ML-r2SCAN+rVV10 predicts that 1L PtSe2 contacted by NbS2 has a unrelaxed work of separation of 0.32 J/m².
ML-RPBE predicts that the (001) monoclinic GaLuO surface in P21/c has an adsorption energy of N by RPBE of -0.19 eV.
ML-DFT-HSE06 predicts that tetragonal MoO6PdSn in P42nm has an electronic permittivity of 6.73.
ML-r2SCAN+rVV10 predicts that the (112) tetragonal CCa2 surface in P4/mmm has a surface energy of 0.62 J/m².
ML-r2SCAN+rVV10 with HSE06 band edges gives CuZn(110)/rutile-structured MgF2(100) an electron barrier of 2.70 eV.
ML-DFT-r2SCAN gives the (105) orthorhombic AsC2Mo6Sb surface in Immm a surface energy of 1.43 J/m².
ML-r2SCAN+rVV10 gives Ba6CeFeS9 in I-4m2 (remark: without LO-TO splitting) a top optical phonon of 313 cm⁻¹.
ML-DFT-r2SCAN gives a-Si-Y-O (cation ratio Si:Y = 58:42) (remark: a learned potential made the glass) a formation energy of -3.29 eV/atom.
ML-DFT-r2SCAN predicts that monoclinic Ge2H4O12SeTe in P21/c has a predicted band gap of 3.39 eV.
ML-DFT-r2SCAN gives Mo as a dilute alloying solute in fcc Cu a heat of solution from its element of 2.04 eV.
ML-DFT-r2SCAN predicts that amorphous silver-magnesium-tellurium (37 at.% Ag, 7 at.% Mg and 56 at.% Te) (remark: a learned potential made the glass) has a static dielectric constant of 27.3.
ML-HSE06 + spin-orbit coupling gives the InxGa1−xAs (x = 0.5625)–In0.375Ga0.625As0.5Sb0.5 heterointerface, strained to GaSb (001) (remark: this method failed a lab check) a hole barrier from the first layer into the second of -0.21 eV.
ML-r2SCAN+rVV10 gives 1L WS2 contacted by Mg(10-10) a unrelaxed work of separation of 0.50 J/m².
ML-r2SCAN+rVV10 predicts that orthorhombic AuBi2Rb in Cmcm has a plasma frequency of 3.77 eV.
ML-DFT-r2SCAN gives Y5Sn3 on β-Ga2O3(100) an interface energy of -4.25 J/m².
ML-DFT-r2SCAN gives amorphous Al2O3 with a largely disordered PtTl metal gate, with 4.5 interfacial O atoms per nm² (remark: a learned potential made the glass) a unrelaxed work of separation of 1.83 J/m².
ML-DFT-r2SCAN gives the (111) monoclinic FrK3Se2 surface in C2/m an ionization potential of 3.00 eV.
ML-RPBE predicts that the (311) monoclinic Cu4Tl3 surface in C2/c has a work function of 3.72 eV.
ML-DFT-r2SCAN predicts that the (103) surface of MgNi2B2 in I4/mmm has a work function of 4.49 eV.
ML-r2SCAN+rVV10 predicts that two-layer Ta2MoTe6 (remark: this method failed a lab check) has a work of separation of 0.363 J/m².
ML-DFT-HSE06 predicts that interstitial F in NaAuF4 in C2/c (remark: further charges may be stable) has a transition level above valence band (+1/0) of 0.84 eV.
ML-r2SCAN+rVV10 with HSE06 band edges predicts that monolayer PbI2 on VTe2 (remark: this method failed a lab check) has an electron barrier of 0.61 eV.
ML-DFT-r2SCAN predicts that Ru alloyed with Mg (T = 500 K) has a free energy of segregation to grain boundaries of -0.59 eV.
ML-DFT-r2SCAN gives the (10-10) hexagonal Be3C2Ca surface in P63mc a surface energy of 1.41 J/m².